Machine-learning estimates, not calculations

| crystal | theory | remark | work of separation [J/m²] |
|---|---|---|---|
| C2/c ZrMo2O8(20-1) on I-42d CuPN2(110) | ML-estimated r2SCAN+rVV10 | - | 1.09 |
| Ce(111)–LiGaO2(100) (β-NaFeO2 structure) interface | ML-estimated r2SCAN+rVV10 | this method failed a lab check: a work of adhesion's change between two substrates | 2.38 |
| Co2MnAl(111) with a Be(0001) overlayer | ML-estimated r2SCAN+rVV10 | - | 4.79 |
| RuAl(110)–InTaO4(−111) (wolframite structure) interface | ML-estimated r2SCAN+rVV10 | this method failed a lab check: a work of adhesion's change between two substrates | 1.72 |
| HfSiS(001) with a TaSi2(10-11) overlayer | ML-estimated r2SCAN+rVV10 | - | 1 |
| ZnSiO3(100) with a MgO2H2(0001) overlayer | ML-estimated r2SCAN+rVV10 | - | 1.02 |
| Ti2AlC(0001) with a Sn(110) overlayer | ML-estimated r2SCAN+rVV10 | - | 3.26 |
| BaPd(010) with an Ag(110) overlayer | ML-estimated r2SCAN+rVV10 | - | 1.26 |
| Im-3m V(110) on Fddd TiSi2(001) | ML-estimated r2SCAN+rVV10 | - | 5.05 |
| BiO2(111) with a MgV2O6(10-1) overlayer | ML-estimated r2SCAN+rVV10 | - | 0.65 |
| Sn(110) with a TaSe3(10-1) overlayer | ML-estimated r2SCAN+rVV10 | - | 0.36 |
| hexagonal GaN(11-20) with a SrN2O6(100) overlayer | ML-estimated r2SCAN+rVV10 | - | 0.55 |
| Sb2S3(100) with a Zr(0001) overlayer | ML-estimated r2SCAN+rVV10 | this method failed a lab check: work of separation | 3.33 |
| Ge2ON2(100) with a trigonal La2O3(0001) overlayer | ML-estimated r2SCAN+rVV10 | - | 2.15 |
| Ti2Se(100) with a Ta5Si3(211) overlayer | ML-estimated r2SCAN+rVV10 | - | 3.43 |
| I4/mcm Ta2Ni(101) on I4/mcm Ni2B(101) | ML-estimated r2SCAN+rVV10 | - | 5.13 |